Surrogate-model predictions

Task: estimate the estimated r2SCAN meta-GGA result for diffusion of the Ni_Ge-V_Ge complex in Ge (germanium) [Fd-3m] (diamond-cubic, neutral).
Answer: migration barrier 0.91 eV

Q: What does ML-estimated HSE06 hybrid DFT give for migration of the As interstitial in GeO2 (germanium oxide) [P42/mnm] (rutile, +5 charge state)?
A: The migration barrier is 1.31 eV.

Q: What does ML-estimated r2SCAN meta-GGA give for Zn migration by the interstitial mechanism in AlAs [F-43m] (zinc-blende, charge +2)?
A: The migration barrier is 0.56 eV.

Task: estimate the surrogate r2SCAN meta-GGA result for Mn migration by the vacancy mechanism in GaSb [F-43m] (zinc-blende, on Ga's site, paired with a vacancy of Ga, charge -3).
Answer: migration barrier 1.8 eV

Q: What does ML-HSE06 hybrid DFT give for diffusion of the Zr_Be-V_Be complex in BeO (beryllia) [P63mc] (wurtzite, -2 charge state)?
A: The migration barrier is 2.44 eV.

Q: What does ML-predicted r2SCAN meta-GGA give for migration of the Pd interstitial in ZnS (zinc(II) sulfide) [F-43m] (zinc-blende, neutral)?
A: The migration barrier is 0.51 eV.

Task: estimate the estimated HSE06 hybrid DFT result for migration of the N interstitial in SnO (stannous oxide) [P4/nmm] (tetragonal, -3 charge state).
Answer: migration barrier 1.18 eV

Q: What does ML-predicted HSE06 hybrid DFT give for Mo migration by the interstitial mechanism in InP [F-43m] (zinc-blende, charge +2)?
A: The migration barrier is 1.31 eV.

Q: What does ML-estimated HSE06 hybrid DFT give for diffusion of the Ni_B-V_B complex in BAs (boron monoarsenide) [F-43m] (zinc-blende, +1 charge state)?
A: The migration barrier is 3.32 eV.

Q: What does ML-estimated r2SCAN meta-GGA give for diffusion of the F_W-V_W complex in W (wolfram) [Im-3m] (bcc)?
A: The migration barrier is 1.6 eV.

Q: What does surrogate r2SCAN meta-GGA give for migration of the Pd interstitial in Sc2O3 (scandium(III) oxide) [Ia-3] (bixbyite, +1 charge state)?
A: The migration barrier is 1.12 eV.

Task: estimate the estimated r2SCAN meta-GGA result for migration of the Zr interstitial in GaP (gallium(III) phosphide) [F-43m] (zinc-blende, +1 charge state).
Answer: migration barrier 2 eV

Q: What does estimated r2SCAN meta-GGA give for Fe migration by the vacancy mechanism in MgO [Fm-3m] (rock-salt, on Mg's site, paired with a vacancy of Mg, charge -2)?
A: The migration barrier is 2 eV.

Q: What does estimated HSE06 hybrid DFT give for migration of the Cr interstitial in WS2 (tungsten disulphide) [P63/mmc] (bulk 2H, +1 charge state)?
A: The migration barrier is 0.95 eV.

Task: estimate the ML-estimated r2SCAN meta-GGA result for diffusion of the Zn_Ti-V_Ti complex in TiO2 (titania) [I41/amd] (anatase, -4 charge state).
Answer: migration barrier 2.27 eV

Task: estimate the surrogate HSE06 hybrid DFT result for Se migration by the interstitial mechanism in InGaAs2 [P-4m2] (ordered zinc-blende, charge +2).
Answer: migration barrier 0.97 eV